Machine-learned estimates follow: all values approximate what the named method would give, and none is a calculation or measurement. Some random noise has been added.

Note that the ML-predicted HSE06 neutral-state binding energy for the 1NN complex of Pd substituting for Hf with La occupying one Hf site in polar orthorhombic HfO2 is 0.8 eV.
This section concerns an interface between Tl (hcp) and Si(001) containing an interstitial Cu atom (remark: an idealized interface), whose segregation energy (energy change on moving the dopant from inside the semiconductor to its most stable interface site) in ML-predicted r2SCAN is -1.34 eV.
For a single Pt interstitial at the SiGe(110) face beneath a layer of Lu (remark: an idealized interface), we find the ML-predicted r2SCAN segregation energy per dopant atom to be -2.65 eV.
In the case of C on the As sublattice next to a single Al interstitial in zinc-blende BAs, the complex binding energy (sum of the two neutral formation energies minus that of the neutral pair) from ML-predicted HSE06 is 1.9 eV.
Based on ML-predicted HSE06, the interstitial detachment energy (cost of moving the added interstitial far from the cluster, all species neutral) for a dopant-vacancy complex of composition Te4V in Ge after capturing interstitial Ag is estimated at 1.8 eV.
Property: segregation energy per atom (most stable interface position minus a position inside the semiconductor); system: the Sc_i defect located at the Si(001)/amorphous Ga0.9Al0.1O1.5 boundary (remark: an idealized interface; a learned potential made the glass); ML-predicted r2SCAN value: -4.45 eV.
System: one Nb atom in an interstitial position at an interface site in the Y3Si5 (AlB2 type with ordered vacancies)/Ge(110) stack (remark: an idealized interface); functional: ML-predicted r2SCAN; dopant segregation energy: -2.5 eV.
Our ML-predicted r2SCAN estimate of the best-site segregation energy for one Bi atom in place of a host Si atom at the plane of contact between Re and SiGe(001) (remark: an idealized interface) is -1.0 eV.
For a layer of In(101) on a substrate of TaN-ended ε-Fe2N-type Ta2N(11-21) with an amount of Mn equivalent to 1.09 ML sandwiched between them (remark: this method has passed no lab check, and failed one on pairs that react), the separation energy per unit area (after relaxation, impurity kept on the side that minimizes the energy) at the ML-predicted r2SCAN+rVV10 level of theory is 2.9 J/m2.
This section concerns a vacancy with three Mg and one Be on neighbouring lattice sites in silicon, whose total binding energy (fully separated minus clustered, neutral charge states throughout) in ML-predicted HSE06 is 5.8 eV.
ML-predicted r2SCAN+rVV10 predicts the work of separation after relaxation for Pd(001) on IrO2(110) (rutile structure) with 8.0 P atoms per square nanometre where the two meet (remark: this method has passed no lab check, and failed one on pairs that react) to be 2.7 J/m2.
System: the Cr(110)/MgO(110) (rock salt structure) interface after the addition of 10.7 Cl atoms per square nanometre (remark: this method failed a lab check: a work of adhesion's change between two substrates); functional: ML-predicted r2SCAN+rVV10; relaxed work of separation: about 0.8 J/m².
The ML-predicted HSE06 value of the pair dissociation energy (energy needed to split the neutral pair into isolated neutral defects) for the Bi-on-O substitution as a nearest neighbour of an interstitial W atom in hafnon, HfSiO4 is 4.7 eV.
